Rough figures, taken from calculations and perturbed at random

{"formula": "AlN", "case": "Ca_Al–V_Al complex carrying total charge -4, wurtzite", "xc": "approximate HSE06", "remark": "The guest and the vacancy have formal charges of one sign, so they may repel, and be kept together only by the definition", "migration enthalpy (within the (0 0 1) plane) [eV]": 2.55}